Machine-learning estimates (not first-principles results)

At the ML-DFT (r2SCAN) level, the (110) face of Y₃Sc₅O₁₂ (Ia3̄d) (from the bulk band edges) shows an ionization potential of 5.84 eV.
According to ML-RPBE, the (112̄0) face of Ta₄ZnSi₃Ni₈ (R3m) has an adsorption energy of H by RPBE of -0.75 eV.
At the ML-DFT (r2SCAN) level, Cs2TcO3F3 (R3m) shows an electronic permittivity of 2.60.
At the ML-RPBE level, the (31̄2̄1) face of ScMoN₂ (R3̄) shows an adsorption energy of H by RPBE of -0.37 eV.
At the ML-r2SCAN+D3 level, a-Si₇As₂₁Se₇₂ (remark: a learned potential made the glass) shows a formation energy of -0.07 eV/atom.
According to ML-DFT (r2SCAN), FeCo₂Sb₆ (Pnnm) has a bulk modulus of 96 GPa.
According to ML-DFT-PBEsol, K₆LiTa₃Ga₂Te₁₂ (P2₁/c) has a bulk modulus of 12.9 GPa.
At the ML-r2SCAN+rVV10 level, MgCd4S5 (I-4) (remark: without LO-TO splitting) shows a top optical phonon of 339 cm⁻¹.
At the ML-r2SCAN+rVV10 level, ML PtSe₂ on a TiN (100) electrode shows a unrelaxed work of separation of 1.02 J/m².
According to ML-DFT (r2SCAN), (Bi,Yb)O_x-inserted amorphous SiO₂/HfO₂ (inserted cations: 75% Bi, 25% Yb) (remark: a learned potential made the glass; this method failed a lab check; the HfO2 is largely crystalline) has a threshold shift of -0.633 V.
According to ML-r2SCAN with HSE06's shift, amorphous 64.6WO₃·29.6HfO₂·5.8Ta₂O₅ (remark: a learned potential made the glass; this method failed a lab check) has a predicted Tauc gap of 4.17 eV.
According to ML-r2SCAN+rVV10, tetragonal Ti₂N (110) covered by cubic TaN (100), lattice match 3 (remark: this method failed a lab check) has a work of separation of 3.96 J/m².
According to ML-hybrid DFT (HSE06), LaAg₅O₄ (P3m1) has an electronic permittivity of 5.30.
At the ML-r2SCAN+rVV10 level, a-Si₀.₅₇Zr₀.₂₂Mg₀.₂₁O₁.₂₈N₀.₃₄ (remark: a learned potential made the glass) shows a density of 3.37 g/cm³.
According to ML-r2SCAN with hybrid band edges, the interface between a-Be₀.₅Zr₀.₅O₁.₀₉P₀.₂₇ and GaN (remark: a learned potential made the glass; this method failed a lab check) has an electron barrier of 1.26 eV.
At the ML-DFT (r2SCAN) level, LaTa4N6 (Cmcm) shows an energy of formation of -1.42 eV per atom.
According to ML-DFT (r2SCAN), K10Na6Li3PrZnP56 (C2) has a mean electron mass of 1.71 electron masses.
At the ML-r2SCAN with hybrid band edges level, amorphous Ca0.9P0.1O1.15 on Si (remark: a learned potential made the glass; this method failed a lab check) shows an electron barrier of 1.44 eV.
At the ML-r2SCAN+rVV10 level, cubic Laves phase NdPt₂ (100) covered by cubic V₃Ge (111) (remark: this method failed a lab check) shows a work of separation of 3.93 J/m².
At the ML-r2SCAN+rVV10 level, ML α-In₂Se₃ (octahedral In down) on a Ti (112̄0) electrode shows a unrelaxed work of separation of 6.62 J/m².
According to an ML model of an optimally tuned hybrid with spin-orbit coupling, Li₆Sc₃In₃Sb₄O₁₈ (P1̄) has a predicted band gap of 4.21 eV.
According to ML-DFT (r2SCAN), Na9Li3Nb4O16 (P222) has a mean electron mass of 2.34 electron masses.
At the ML-hybrid DFT (HSE06) level, Co on Mn's site in MnSb2O4 (P42/mbc) (remark: further charges may be stable) shows a transition level above valence band (+1/0) of 0.47 eV.
At the ML-DFT (r2SCAN) level, MnAlGa₂ (I4/mmm) shows an energy of formation of -0.09 eV per atom.